Output of a DFT surrogate for known or invented materials (not simulated directly):

We ran ML-r2SCAN+rVV10 on the (101) surface of Y2MgTe4 (I-42d) (from the bulk band edges) and found that its electron affinity is 3.9 eV. We ran ML-r²SCAN on GeTi3O8(1-11) (P-1) (from the bulk band edges) and found that its electron affinity is 5.1 eV. When Y2Ag7B7Se14S3(110) (I-42d) (from the bulk band edges) is calculated with ML-HSE06, the electron affinity is 3.4 eV. We ran ML-HSE06 on CaBVO5(01-12) (P3121) (from the bulk band edges) and found that its electron affinity is 4.3 eV. We ran ML-HSE06 on YSb3O9(100) (Cmcm) (from the bulk band edges) and found that its electron affinity is 5.2 eV. We ran ML-HSE06 on Fr2CrTe4(001) (Pnma) (from the bulk band edges) and found that its electron affinity is 3.4 eV. We ran ML-HSE06 on CuSeO4(131) (Cmcm) (from the bulk band edges) and found that its electron affinity is 5.6 eV. When BaSrFeWO6(100) (C2) (from the bulk band edges) is calculated with ML-r2SCAN+U, the electron affinity is 2.1 eV.